crystal & symmetry & case & functional & remark & result \\
\hline
Zn9SnS10 & C2 & - & ML-r2SCAN+rVV10 & without LO-TO splitting & highest optical phonon frequency at Γ 334 cm⁻¹ \\
tetragonal WTl$_2$Hf$_2$CaO$_{11}$ & No. 82 & - & ML-r2SCAN, quasi-harmonic to first order & - & direction-averaged linear expansion coefficient α$_L$(300 K) computed with the r2SCAN functional 8.4 ppm/°C \\
monoclinic HfMg$_2$O$_4$ & No. 12 & Fe atom occupying a Hf lattice site (FeHf) & ML-DD-RSH-CAM & further charges may be stable & ε(+/0) − E$_v$ 1.14 eV \\
crystalline HfW on an a-ZrO$_2$ substrate, with 7 O/nm² at the interface & - & - & ML-r²SCAN & a learned potential made the glass & unrelaxed work of separation 3.75 J m-2 \\
tetragonal Co$_4$YGe$_6$ & No. 121 & neutral Ge vacancy (VGe), Ge-rich & ML-r²SCAN & - & formation enthalpy 1.07 eV \\
monoclinic ReK$_3$N$_3$ & No. 14 & Re vacancy (VRe), in the growth that favours it most & ML-r2SCAN with HSE06 band edges & further charges may be stable & formation energy for E$_F$ in the middle of the band gap 2.87 eV \\
AlTi$_3$N$_2$ MAX phase & - & - & ML-r²SCAN & without LO-TO splitting & highest optical phonon frequency at Γ 600 cm⁻¹ \\
two-layer NbNi$_2$Te$_2$ & - & - & ML-r2SCAN+rVV10 & this method failed a lab check & work of separation 0.376 J m-2 \\
PtP$_2$(100) covered by Ti(0001) & - & - & ML-r2SCAN+rVV10 with HSE06 band edges & this method failed a lab check & electron Schottky barrier 0.98 eV \\
amorphous SiO$_2$/HfO$_2$ with a mixed-oxide dipole layer (50% Al, 50% Sm) & - & - & ML-r²SCAN & a learned potential made the glass; this method failed a lab check; the HfO2 is largely crystalline & gate threshold voltage shift -0.253 V \\
cubic Cu$_3$Ag(110) surface & No. 221 & - & ML-r²SCAN & - & WF 4.42 eV \\
monoclinic Ti$_2$TeS$_6$(20$\bar{1}$) surface & No. 12 & from the bulk band edges & ML-r2SCAN+rVV10 & - & E$_{vac}$ − E$_{VBM}$ 5.74 eV \\